Machine-learned estimates follow: all values approximate what the named method would give, and none is a calculation or measurement. Some random noise has been added.

Note on interstitial Fe next to Te at a substitutional site (Fe_i–Te_Si) in Si-I: binding energy of the complex (neutral pair from neutral constituents, > 0 is attractive) with ML-HSE06 is about 0.47 eV.
If ML-HSE06 is used for a defect pair of Fe at an interstitial site and Zn at an interstitial site in zircon (ZrSiO$_4$), the resulting E$_b$ (positive means attraction) for neutral defects is -0.3 eV.
ML-r²SCAN+rVV10 puts the work of separation (relaxed separated slabs minus the joined interface, per unit area, with the impurity on its preferred side) for Sn(100) bonded to β-gallia-type Ga2O3(100) with 7.3 atoms of O per square nanometre in between (remark: this method failed a lab check: a work of adhesion's change between two substrates) at 0.7 J/m^2.
The ML-r2SCAN functional places the relaxed interfacial work of separation for Co(0001) on rutile-type TiO2(100) with F at 0.13 monolayer coverage trapped beneath the film (remark: not checked against measurements) at 1.17 J/m^2.
The value we adopt for the ML-r2SCAN bulk-to-interface transfer energy (dopant energy at the best interface site minus that in the semiconductor) of the S_Si substitutional defect in the interfacial region of YGe/Si(111) (remark: an idealized interface) is about -1.6 eV.
We report the ML-r²SCAN+rVV10 work of separation after relaxation for Cd(0001) on B-terminated Mo2B(001) with an amount of F equivalent to 0.33 ML trapped beneath the film (remark: this method has passed no lab check, and failed one on pairs that react) as 1.5 J/m^2.
ML-HSE06 puts the binding energy (positive if they attract) (between neutral defects) for arsenic at a substitutional site neighboring platinum in an interstitial position (As_{Ge}–Ptᵢ) in diamond-cubic germanium at 0.69 eV.
The predicted relaxed work of separation (cost per unit area of detaching the film, with the impurity on the more favourable face) for Pd(111) deposited over 7.3 atoms of N per square nanometre on MoC(10-10) (remark: not checked against measurements), using ML-r2SCAN, is 2.19 J/m^2.
For an interface holding Al at a coverage of 2/3 ML between Au(001) and NiSi(011) (remark: this method has passed no lab check, and failed one on pairs that react), the separation energy per unit area (after relaxation, impurity kept on the side that minimizes the energy) expected from ML-r²SCAN+rVV10 is about 2.4 J/m^2.
The interfacial segregation energy that ML-r2SCAN assigns to Nb at an interstitial site in the interfacial region of PtGe (MnP type)/Si(111) (remark: an idealized interface) is about -1.54 eV.
The ML-HSE06 value of the binding energy (positive if they attract) (between neutral defects) for the vacancy–P complex (v$_\text{O}$–P$_\text{Al}$) in θ-aluminum(III) oxide is about 0.6 eV.
For reference, the ML-r2SCAN segregation energy for an extra Cr atom between lattice sites at an interface site in the Tm/SiGe(100) stack (remark: an idealized interface) is about -2.14 eV.
If you need the incremental binding energy (separate cluster and interstitial minus the combined complex, all neutral) for the Ru_i defect attached to a single P2V defect in diamond-cubic Ge (Fd-3m), ML-HSE06 gives 4.2 eV.
